| crystal | theory | remark | n-SBH [eV] |
|---|---|---|---|
| monolayer MoSi2N4 on As(01-12) | ML-r2SCAN+rVV10 with HSE06 band edges | this method failed a lab check | 0.8 |
| 1L GaTe in contact with CoSi2(111) | ML-r2SCAN+rVV10 with HSE06 band edges | this method failed a lab check | 1.3 |
| 1L h-BN in contact with Pd(111) | ML-r2SCAN+rVV10 with HSE06 band edges | this method failed a lab check | 3.3 |
| 1L SnO in contact with RuAl(110) | ML-r2SCAN+rVV10 with HSE06 band edges | this method failed a lab check | 1.9 |
| 1L MoSSe (S side down) in contact with Al(111) | ML-r2SCAN+rVV10 with HSE06 band edges | this method failed a lab check | 0.3 |
| 1L WSe2 in contact with NbS2 | ML-r2SCAN+rVV10 with HSE06 band edges | this method failed a lab check | 1.9 |
| 1L SnSe2 in contact with ZrSiSe | ML-r2SCAN+rVV10 with HSE06 band edges | this method failed a lab check | 0.2 |
| 1L GaS in contact with As(0001) | ML-r2SCAN+rVV10 with HSE06 band edges | this method failed a lab check | 0.8 |
| monolayer GaTe on Tl(0001) | ML-r2SCAN+rVV10 with HSE06 band edges | this method failed a lab check | 0.3 |
| 1L WSSe (Se side down) in contact with CoSi2(111) | ML-r2SCAN+rVV10 with HSE06 band edges | this method failed a lab check | 1.7 |
| monolayer MoSi2N4 on RuAl(110) | ML-r2SCAN+rVV10 with HSE06 band edges | this method failed a lab check | 0.6 |
| 1L Bi2Te3 in contact with NiAl(110) | ML-r2SCAN+rVV10 with HSE06 band edges | this method failed a lab check | -0.7 |
| 1L MoSSe (Se side down) in contact with CoSi2(111) | ML-r2SCAN+rVV10 with HSE06 band edges | this method failed a lab check | 1.4 |
| 1L Bi2Se3 in contact with Au(111) | ML-r2SCAN+rVV10 with HSE06 band edges | this method failed a lab check | -0.7 |
| 1L PdSe2 in contact with Sc(0001) | ML-r2SCAN+rVV10 with HSE06 band edges | this method failed a lab check | 1.1 |
| 1L PbI2 in contact with Ni(111) | ML-r2SCAN+rVV10 with HSE06 band edges | this method failed a lab check | -0.1 |